Compound & Space group & Theory & Crystal density [g/cm^3] \\
\hline
Bi$_{2}$PoSe$_{4}$ & Cc & ML-r2SCAN+rVV10 & 7.44 \\